Estimates, from a fitted model

Each compound, then its ML-estimated band gap energy [eV]
Ba2Ga2Se5: 2.4
Ba2CdSe2I: 2.6
Ce1.4La0.6Al0.33SbS5: 1.6
Co0.2Mn0.8Ga2S4: 3.1
Al3As4BHgSe: 1.7
Al0.066Te0.9677Cd0.926S0.0403: 1.6
BaRb2Se11Ta2: 1.6
RbSmCdSe3: 2.4
In1.1Cu0.9Se2.3: 1.0
Er0.95Y0.05Ni0.96Sb: 0.16
Cl3EuO9: 4.1
Cl6H8N2S: 3.7
Ba0.52Be0.48ZnSiSe4: 3.2
Cs1.7Na0.3DyCu3Te4: 1.2
Cu0.57O0.43C3N4H5S: 3.0
NbO6Ti2: 0.9